Properties predicted by machine learning for known or invented materials:

the As2SeS2 homobilayer was studied in ML-r2SCAN+rVV10 (remark: this method failed a lab check), where its work of separation equals 0.29 J/m².